Rough figures, taken from calculations and perturbed at random

β-Si3N4, complex of an Al_Si substitution and a Ti_Si substitution by approximate HSE06 → binding energy of the neutral pair -0.21 eV
wurtzite ZnO, Al_Zn-Sn_Zn pair by approximate HSE06 → association energy for Al_Zn(+1) + Sn_Zn(+1) + e⁻ → Al_Zn–Sn_Zn(+1) -0.28 eV
4H-SiC, O at a site normally held by C adjacent to substitutional Ga on the Si site by approximate HSE06 → binding energy when E_F lies at the valence band's top 1.64 eV
theta-Al2O3, nearest-neighbour configuration of F on the O sublattice and one N atom in place of a host O atom by approximate HSE06 → reaction energy gain for F_O(+1) + N_O(+1) → F_O–N_O(+2) -0.45 eV
2H-AlN, N_i-N_i complex by approximate HSE06 → energy gain upon N_i(0) + N_i(0) → N_i–N_i(0) 1.77 eV
beta-Ga2O3 (C2/m), Ti_Ga substitutional defect paired with the Zn-on-Ga substitution at nearest-neighbour distance by approximate HSE06 → fixed-charge binding energy for Ti_Ga(0) + Zn_Ga(-1) → Ti_Ga–Zn_Ga(-1) 0.33 eV
bixbyite In2O3 (Ia-3), N_O-Ti_In pair by approximate HSE06 → binding energy (positive if they attract) (N_O(-1) + Ti_In(+1) → N_O–Ti_In(0)) 0.68 eV
monoclinic HfO2, complex of Ta at a Hf site and a N_i interstitial by approximate HSE06 (remark: Ta_Hf–N_i can rearrange into a lower defect; N_i can rearrange into a lower defect) → binding energy for Ta_Hf(+1) + N_i(+1) → Ta_Hf–N_i(+2) -0.38 eV
wurtzite GaN, single Mg atom replacing Ga and the Al-on-Ga substitution side by side by approximate HSE06 → binding energy (positive if they attract) (Al_Ga(0) + Mg_Ga(0) → Al_Ga–Mg_Ga(0)) -0.02 eV
monoclinic ZrO2 (P21/c), nearest-neighbor pair of a Hf_Zr substitution and C substituting for O by approximate HSE06 → binding energy (positive if they attract) (C_O(-2) + Hf_Zr(0) → C_O–Hf_Zr(-2)) -0.3 eV
α-quartz SiO2, B replacing a Si atom next to a Cu interstitial by approximate HSE06 → binding energy of the +1 complex 2.22 eV
α-quartz GeO2 (P3121), complex of a Si atom occupying a Ge site and a H interstitial by approximate HSE06 (remark: the host may rearrange around Si_Ge–H_i(-1); the host may rearrange around H_i(-1)) → binding energy (positive if they attract) (Si_Ge(0) + H_i(-1) → Si_Ge–H_i(-1)) 0.31 eV
silicon, Sn_Si-N_i complex by approximate HSE06 → pair binding energy at total charge 0 0.74 eV
hafnon (HfSiO4), P on the Si site paired with P replacing a Si atom by approximate HSE06 → binding energy (positive if they attract) (P_Si(+1) + P_Si(+1) → P_Si–P_Si(+2)) -0.21 eV
rutile SnO2, vacancy of O next to interstitial H by approximate HSE06 (remark: the atom fills the vacancy) → neutral complex dissociation energy 0.17 eV
zinc-blende GaAs (F-43m), vacancy of Ga next to interstitial H by approximate HSE06 (remark: v_Ga–H_i can rearrange into a lower defect; v_Ga can rearrange into a lower defect) → binding energy (positive if they attract) (v_Ga(-3) + H_i(+1) → v_Ga–H_i(-2)) 2.36 eV
HfZrO4 (Pc), La_Zr-W_Hf pair, an ordered alloy by approximate HSE06 → complex binding energy, La_Zr(0) + W_Hf(+2) → La_Zr–W_Hf(+2) 0.13 eV